Surrogate-model predictions

monoclinic HfO2, nearest-neighbor pair of interstitial chromium and indium in place of one hafnium atom by ML-estimated HSE06 (remark: shallow levels aren't counted) => position of the +3/+2 level above the VBM 1.36 eV
diamond cubic elemental silicon, substitutional Pd atom neighboring a vanadium interstitial by estimated HSE06 (remark: shallow levels aren't counted) => (0/+) charge transition level above the VBM 0.64 eV
alpha-Al2O3 in R-3c, substitutional Nb on the Al sublattice next to an Al vacancy by estimated HSE06 => binding energy (positive if they attract) (Nb_Al(+2) + v_Al(+1) → Nb_Al–v_Al(+3)) -0.08 eV
β-Ga2O3, Ag_Ga-S_O pair by surrogate HSE06 => complex binding energy, Ag_Ga(0) + S_O(0) → Ag_Ga–S_O(0) 2.01 eV
4H-SiC, Al_Si-Cl_C pair by ML-predicted HSE06 (remark: shallow levels aren't counted) => energy of the +2/+1 transition below the conduction band bottom 0.9 eV